# A fitted model's guesses for real and hypothetical materials (not simulated directly)

Calculations on monoclinic TaAl$_2$TlPd$_{10}$ (space group Cm) with ML-r²SCAN yield an estimated bandgap energy of 0.0 eV. With ML-r2SCAN+U on a learned potential's paths, we obtain for V$_\text{O}$ migration in tetragonal Sr$_2$MnO$_4$ (space group I4$_1$/acd) (ion charge: -2, path: the easiest) a migration barrier E$_m$ of 1.0 eV. Calculations on V$_\text{Ag}$ migration in triclinic Ag$_2$PdAlF$_6$ (space group P-1) (ion charge: 2, path: the easiest) with ML-HSE06 on a learned potential's paths yield a migration barrier E$_m$ of 0.3 eV. With ML-r2SCAN+rVV10, we obtain for Si3TlP5 (space group P222) an estimated bandgap energy of 0.6 eV. Calculations on Mo(110) on B-ended HfB2(0001) (aluminium diboride structure) with ML-r2SCAN+rVV10 (remark: this method failed a lab check) yield a W$_{sep}$ of 6.1 J/m². Calculations on a Sc dopant on a Zn site in tetragonal ZnInS$_2$Cl (space group P-4) with an ML model of the study of a defect (r2SCAN, against HSE06's band edges, with one trapped carrier's self-interaction removed) (remark: further charges may be stable) yield a defect formation enthalpy at mid-gap E$_F$ under the growth conditions most favourable to the defect of 0.6 eV. Calculations on TbPuGePdH2 (space group Amm2) with ML-r²SCAN yield a modulus of rigidity (G) of 50 GPa. With ML-r²SCAN, we obtain for monoclinic CuZn$_3$InS$_5$ (space group Cm) a modulus of rigidity (G) of 32 GPa. With ML-HSE, we obtain for V2O5 (space group Cc) an ion-clamped dielectric constant of 4.7. Calculations on a Te dopant on a S site in monoclinic BeGa$_4$S$_7$ (space group C2) with an ML model of the study of a defect (r2SCAN, against HSE06's band edges) (remark: further charges may be stable) yield a defect formation enthalpy at mid-gap E$_F$ under the growth conditions most favourable to the defect of 0.3 eV. With ML-r²SCAN, we obtain for tetragonal WNiCu$_2$(001) surface (space group P4/nmm) an E$_{vac}$ − E$_F$ of 4.5 eV. With ML-r2SCAN+rVV10, we obtain for K2SnF6 (space group P-3m1) an estimated bandgap energy of 6.5 eV.